Machine-learning estimates, not calculations

baddeleyite (ZrO2), (Hf_Zr + Zr_O) complex
functional: surrogate HSE
remark: shallow levels aren't counted
transition level above valence band (+2/+1): 3.57 eV

zinc-blende BAs, migration of the manganese interstitial, q = +1
functional: ML-HSE
migration barrier: 2.03 eV

rutile GeO2, (Ba_Ge + K_i) complex
functional: ML-predicted HSE
binding energy (positive if they attract) (Fermi level at the conduction band's bottom): 1.12 eV

InGaZnO4 in P2/m, (Lu_Zn + Sn_Ga) complex, an ordered alloy
functional: ML-estimated HSE
binding energy (positive if they attract) (between neutral defects): -0.3 eV

zinc-blende GaP, (Fe_Ga + Te_P) complex
functional: estimated HSE
binding energy (positive if they attract) (Fermi level at mid-gap): 0.71 eV

tetragonal SrTiO3 in I4/mcm, (Cd_Ti + Cu_i) complex
functional: ML-HSE
remark: shallow levels aren't counted
transition level above valence band (+2/+1): 0.66 eV

MgO in Fm-3m, (Al_Mg + O_i) complex
functional: ML-predicted HSE
remark: shallow levels aren't counted
transition level below conduction band (+2/+1): 6.33 eV

zinc-blende GaSb, migration of the fluorine interstitial, q = +1
functional: ML-estimated r²SCAN
migration barrier: 0.89 eV

hexagonal GaN, (Li_Ga + Nb_Ga) complex
functional: estimated HSE
binding energy (positive if they attract) (Li_Ga(-1) + Nb_Ga(+2) → Li_Ga–Nb_Ga(+1)): 1.44 eV

diamond-cubic Ge in Fd-3m, Be on Ge's site next to Zn on Ge's site
functional: ML-estimated HSE
binding energy (positive if they attract) (Fermi level at the conduction band's bottom): -1.45 eV

polar orthorhombic HfO2 in Pca21, (Al_Hf + Cr_i) complex
functional: ML-predicted HSE
binding energy (positive if they attract) (between neutral defects): 3.82 eV

diamond cubic Si, (Ag_Si + N_Si) complex
functional: surrogate HSE
remark: shallow levels aren't counted
transition level above valence band (+1/0): 0.19 eV

HfZrO4 in Pc, (Ga_Hf + F_i) complex, an ordered alloy
functional: ML-predicted HSE
remark: shallow levels aren't counted
transition level below conduction band (-2/-4): 0.29 eV

wurtzite AlN in P63mc, (W_Al + v_N) complex
functional: surrogate HSE
binding energy (positive if they attract) (between neutral defects): 2.65 eV

4H-SiC in P63mc, (B_Si + Mg_Si) complex
functional: ML-HSE
remark: shallow levels aren't counted
transition level above valence band (0/-1): 0.7 eV

zinc-blende ZnSe, zinc-vacancy-assisted migration of zinc-site hafnium, q = 0
functional: ML-r²SCAN
migration barrier: 1.63 eV

θ-Al2O3 in C2/m, (P_Al + Si_Al) complex
functional: ML-predicted HSE
remark: shallow levels aren't counted
transition level above valence band (+3/+1): 3.74 eV

HfSiO4 in I41/amd, (Be_Hf + In_Si) complex
functional: ML-estimated HSE
binding energy (positive if they attract) (Be_Hf(+1) + In_Si(+1) → Be_Hf–In_Si(+2)): 1.45 eV

rhombohedral perovskite LaAlO3, (Ga_La + N_O) complex
functional: surrogate HSE
binding energy (positive if they attract) (Ga_La(-2) + N_O(-1) → Ga_La–N_O(-3)): 0.07 eV

wurtzite BeO, (K_Be + H_i) complex
functional: surrogate HSE
remark: shallow levels aren't counted
transition level above valence band (0/-2): 6.61 eV

bixbyite Y2O3, oxygen-vacancy-assisted migration of oxygen-site sulfur, q = 0
functional: ML-estimated HSE
migration barrier: 2.52 eV

cubic GaAs, (Cd_Ga + Li_i) complex
functional: ML-estimated HSE
binding energy (positive if they attract) (between neutral defects): 1.77 eV

cassiterite (SnO2), (Be_Sn + F_i) complex
functional: ML-estimated HSE
binding energy (positive if they attract) (Be_Sn(-1) + F_i(-1) → Be_Sn–F_i(-2)): 0.48 eV

C in Fd-3m, Mg on C's site next to interstitial Na
functional: ML-estimated HSE
remark: shallow levels aren't counted
transition level above valence band (0/-1): 2.24 eV

h-BN, (La_B + v_N) complex
functional: ML-predicted HSE
binding energy (positive if they attract) (between neutral defects): 4.32 eV

β-Si3N4 in P63/m, Al on Si's site next to K on Si's site
functional: ML-predicted HSE
remark: shallow levels aren't counted
transition level above valence band (0/-1): 1.4 eV

rhombohedral LiTaO3, migration of the arsenic interstitial, q = +5
functional: ML-r²SCAN
migration barrier: 3.1 eV

alpha-quartz SiO2 in P3221, (Br_O + Mg_Si) complex
functional: ML-HSE
remark: shallow levels aren't counted
transition level above valence band (0/-1): 2.61 eV

zinc-blende CdTe, (Zn_Cd + H_i) complex
functional: surrogate HSE
remark: shallow levels aren't counted
transition level below conduction band (+1/-1): 0.11 eV

zinc-blende ZnTe, tellurium-vacancy-assisted migration of tellurium-site carbon, q = +2
functional: ML-predicted r²SCAN
migration barrier: 1.58 eV

anatase TiO2 in I41/amd, C on O's site next to a vacancy of O
functional: ML-estimated HSE
binding energy (positive if they attract) (C_O(-2) + v_O(+2) → C_O–v_O(0)): 0.57 eV

cubic Sc2O3 in Ia-3, As on Sc's site next to F on O's site
functional: ML-estimated HSE
remark: shallow levels aren't counted
transition level above valence band (-1/-3): 5.01 eV